Machine-learning estimates for real and hypothetical materials.

BaGeSc (No. 139) | ML-r2SCAN | position of the reflectivity dip: 473 nm
Cu4Ni4Y3 (No. 217) | ML-r2SCAN | ε″ (interband, 1 eV): 43